Surrogate-model predictions

{"compound": "film of hexagonal Co(0001) on orthorhombic IrSi(010)", "method": "surrogate r2SCAN+rVV10", "separation work [J/m^2]": 3.95}
{"compound": "film of hexagonal AuSn(10-11) on monoclinic TaSe3(001)", "method": "surrogate r2SCAN+rVV10", "separation work [J/m^2]": 0.78}
{"compound": "film of orthorhombic Cu3Ge(001) on η′-Cu6Sn5(110)", "method": "surrogate r2SCAN+rVV10", "separation work [J/m^2]": 2.25}
{"compound": "Pm-3m TiRu(110) on Fm-3m Ag(110)", "method": "surrogate r2SCAN+rVV10", "separation work [J/m^2]": 2.67}
{"compound": "film of hexagonal Be(0001) on cubic CoSi2(110)", "method": "surrogate r2SCAN+rVV10", "separation work [J/m^2]": 3.19}
{"compound": "film of tetragonal ScVO4(110) on tetragonal YPO4(110)", "method": "surrogate r2SCAN+rVV10", "separation work [J/m^2]": 1.52}
{"compound": "P6/mmm YSi2(10-10) on R-3m Ba3Nb2O8(01-12)", "method": "surrogate r2SCAN+rVV10", "remark": "this method failed a lab check: work of separation", "separation work [J/m^2]": 0.63}
{"compound": "film of orthorhombic NiSi(111) on bcc Cs(100)", "method": "surrogate r2SCAN+rVV10", "separation work [J/m^2]": 1.16}
{"compound": "film of bcc W(100) on monoclinic Ag2SiS3(001)", "method": "surrogate r2SCAN+rVV10", "remark": "this method failed a lab check: work of separation", "separation work [J/m^2]": 2.43}
{"compound": "film of cubic BaS(100) on zinc-blende BeTe(100)", "method": "surrogate r2SCAN+rVV10", "separation work [J/m^2]": 0.76}
{"compound": "Cu3Au(111) bonded to YVO4(110) (zircon structure)", "method": "surrogate r2SCAN+rVV10", "remark": "this method failed a lab check: a work of adhesion's change between two substrates", "ideal work of separation (W_sep) [J/m^2]": 0.68}
{"compound": "Tl(0001) bonded to NiSi2(111) (fluorite structure)", "method": "surrogate r2SCAN+rVV10", "remark": "this method has passed no lab check, and failed one on pairs that react", "ideal work of separation (W_sep) [J/m^2]": 1.23}
{"compound": "film of cubic CoGa(110) on cubic Cu3NbSe4(110)", "method": "surrogate r2SCAN+rVV10", "remark": "this method failed a lab check: work of separation", "separation work [J/m^2]": 1.07}
{"compound": "Fddd TiSi2(010) on F-43m InP(110)", "method": "surrogate r2SCAN+rVV10", "remark": "this method failed a lab check: work of separation", "separation work [J/m^2]": 1.48}
{"compound": "F-43m InSb(100) on P42/mnm SnO2(110)", "method": "surrogate r2SCAN+rVV10", "separation work [J/m^2]": 1.09}
{"compound": "film of monoclinic TaSe3(10-1) on AlB2-type YSi2(11-20)", "method": "surrogate r2SCAN+rVV10", "separation work [J/m^2]": 0.55}